ML-HSE06 hybrid DFT predicts that amorphous Si0.62Al0.38O0.905N0.603 (remark: a learned potential made the glass) has an estimated gap with tail states of 4.47 eV.

ML-r²SCAN+rVV10 gives a film of BaF2(110) on CoO(100) (remark: this method failed a lab check) a work of separation of 0.57 J/m².

ML-r²SCAN+rVV10 predicts that monolayer SnS on HfSiS has a unrelaxed work of separation of 0.35 J/m².

ML-HSE06 with spin–orbit coupling gives AlAs/In0.1875Al0.3125Ga0.5P on GaAs0.625Sb0.375(001) (remark: this method failed a lab check) an electron barrier from the first layer into the second of -0.08 eV.

ML-r2SCAN meta-GGA gives amorphous (Ta2O5)0.732(TiO2)0.214(Bi2O3)0.054 (remark: a learned potential made the glass) a static dielectric constant of 20.7.

ML-r²SCAN+U+rVV10 predicts that the (111) surface of Sr2NiF6 (space group Cmce, No. 64) has an ionization energy of 6.80 eV.

ML-r²SCAN+rVV10 with HSE06 band edges predicts that Cu3Au(100) on K2Se3(100), lattice match 2 (remark: this method failed a lab check) has an electron barrier of 0.71 eV.

an ML model of the study of adsorption in HSE06+D4 (starting from r²SCAN's structures) predicts that the (021) surface of tricopper silicide (space group Pmmn, No. 59) has an adsorption energy of S by HSE06+D4 of -1.11 eV.

ML-r²SCAN+rVV10 gives Cs7LiGe8 (space group C2/c) a formation energy of -0.33 eV/atom.

ML-HSE06 with spin–orbit coupling predicts that the In0.3125Ga0.6875As0.8125Sb0.1875/Ga0.75Al0.25As heterojunction on InP(001) (remark: this method failed a lab check) has an electron barrier from the first layer into the second of 0.34 eV.

ML-r2SCAN meta-GGA predicts that the (210) surface of RhPdGaAl (space group P4mm) has a work function of 4.59 eV.

ML-r2SCAN meta-GGA predicts that a dilute solid solution of titanium in magnesium metal (space group Fm-3m, No. 225) has a heat of solution from its element of 0.76 eV.

ML-RPBE gives the (100) surface of Y2InSi2 (space group P4/mbm, No. 127) an adsorption energy of N by RPBE of -0.82 eV.

ML-r²SCAN+rVV10 gives a film of RbSmO2(0001) on ScN(100) (remark: this method failed a lab check) a work of separation of 0.23 J/m².

an ML model of a learned potential gives a-Si–Sc–Mg–O–N (23.6 at.% Si, 9.4 at.% Sc, 4.5 at.% Mg, 56.3 at.% O and 6.3 at.% N) a density of 2.74 g/cm³.

ML-r2SCAN meta-GGA predicts that Cd3O2S (space group Cc, No. 9) has a hole mass of 1.25 m_e.